Within ML-r2SCAN, BaCu5In2 (Immm) is found to have a shear modulus of 22.2 GPa.

AcCuO2 (Immm) was studied in ML-r2SCAN (remark: without LO-TO splitting), where its top optical phonon equals 631 cm-1.